These calculated values have been blurred a little, so none is exact.

System: the Ti(Rh) alloy at 800 K; functional: approximate DFT-r2SCAN; segregation energy at the most favorable site: about -0.89 eV.
Estimated metastable (2+/+) level relative to the valence band maximum for N on O's site in monoclinic HfO2 (P21/c) (approximate DFT-HSE06): 2.0 eV.
Density functional theory with approximate r2SCAN+rVV10 with HSE06 band edges puts the valence-band offset (ZrS3 minus In2Se3-tet) for a vertical In2Se3-tet/zirconium trisulfide heterostructure of monolayers (remark: this method failed a lab check: barrier for holes) at -0.80 eV.
According to approximate DFT-r2SCAN, the bulk-to-interface segregation energy ΔE_seg (AlAs bulk reference) for substitutional Fe on the Al or Ga site at the AlAs/GaAs(001) heterointerface (areal density 1.56 × 10¹⁴ cm⁻²) equals about 0.0 eV.
Turning to the Be_Ga-V_Sb complex in gallium antimonide (GaSb) (remark: v_Sb can rearrange into a lower defect), the approximate DFT-HSE06 complex binding energy (E_F at midgap, energy released on pairing) amounts to about 0.8 eV.
For the φ_Bp for a ScAg/cadmium selenide (10-10) Schottky contact (remark: this method failed its lab check), the approximate r2SCAN with HSE06 band edges value is 1.52 eV.
The approximate DFT-r2SCAN number for the Gibbs energy of GB segregation of the Ag(Zr) alloy at 700 K is about -0.32 eV.
Next is Pd migration by the vacancy mechanism in W (Im-3m, bcc, on W's site, paired with a vacancy of W), where approximate DFT-r2SCAN puts the peak energy of the highest guest-atom jump at 0.69 eV.
Method: approximate r2SCAN+rVV10 with HSE06 band edges; property: valence-band offset (WTeSe minus InSe); structure: InSe on WTeSe (remark: this method failed a lab check: barrier for holes); value: about 1.0 eV.
If approximate DFT-r2SCAN is used for vacancy-assisted diffusion of substitutional Co on W sites in tungsten (W), the resulting single-vacancy formation energy is 3.74 eV.
Approximate HSE06 + SOC puts the energy of segregation from the bulk for sample 7 of silicon contacted by amorphous Ti0.50Si0.50 with the Si atom at site 2 of plane 2 (adjacent to 1 Ti and 4 Si) replaced by Ga at about -0.8 eV.
Entry for Ba2ZrO4(001) covered by strontium(10-10) (remark: this method failed a lab check: a barrier's change between two metals on one substrate): approximate r2SCAN+rVV10 with HSE06 band edges φ_Bn = 0.1 eV.
For Bi in place of Ge or Si at the interface of Ge on Si0.25Ge0.75(001) (1.59×10¹⁴ per cm²) (remark: the alloy is an ordered stand-in), we find the approximate DFT-r2SCAN dopant segregation energy (interface minus Ge bulk) to be about -0.1 eV.
For Mg0.8125Zn0.1875S/Zn0.75Hg0.25S grown on Zn0.1875Mg0.8125S(110), the conduction-band offset (Hg0.25Zn0.75S minus Zn0.1875Mg0.8125S) expected from approximate HSE06 + SOC is about -1.33 eV.
What does approximate DFT-r2SCAN give for the three-dimensional migration energy of vacancy-assisted diffusion of substitutional Zr on Co sites in fluorite-type cobalt disilicide (Fm-3m, #225)? 2.6 eV.
For Fe in place of Al or Ga at the interface of Al0.25Ga0.75N on GaN(0001) (2.85×10¹⁴ per cm²), approximate DFT-r2SCAN gives the relative energy when substituting for Ga in the first GaN atomic layer (main interface site = 0) as about 0.01 eV.
[approximate DFT-r2SCAN] The (2+/0) level relative to the valence band maximum for the Sn_Ga-H_i complex in monoclinic IGZO (InGaZnO4) (P2/m, #10, ordered arrangement of the alloy atoms) is about 1.99 eV.
